Values estimated by a neural network for real and hypothetical materials

When Os(0001) in contact with MoB₂(101̄4) is calculated with ML-r²SCAN+rVV10 (remark: this method failed a lab check), the work of interfacial separation per unit area is 4.35 J/m2.